These calculated values have been blurred a little, so none is exact

compound	space group	case	functional	diffusion barrier (within the (0 0 1) plane) [eV]
Al2O3	R-3c	Cu atom at an interstitial site in charge state +1, corundum	approximate r2SCAN	1.39